Surrogate-model predictions

zincblende gallium arsenide, $\mathrm{Na_{i}}$–$\mathrm{As_{Ga}}$ center; ML-estimated HSE06 hybrid DFT; complex binding energy (> 0 is attractive) for ($\mathrm{As_{Ga}}$-$\mathrm{Na_{i}}$)$^{3+}$ formed from $\mathrm{As_{Ga}}^{2+}$ + $\mathrm{Na_{i}}^{1+}$: -0.7 eV
cubic yttrium oxide, $\mathrm{O_{i}}$–$\mathrm{Ga_{O}}$ center; ML-HSE06 hybrid DFT (remark: shallow levels aren't counted); (3+/1+) charge transition level below the CBM: 3.39 eV
β-gallium oxide, $\mathrm{Ti_{Ga}}$–$\mathrm{As_{O}}$ center; ML-estimated HSE06 hybrid DFT (remark: shallow levels aren't counted); (2+/1+) charge transition level below the CBM: 2.12 eV
monoclinic hafnium oxide, interstitial vanadium complexed with Al replacing Hf; surrogate HSE06 hybrid DFT (remark: shallow levels aren't counted); (2+/1+) charge transition level above the VBM: 2.91 eV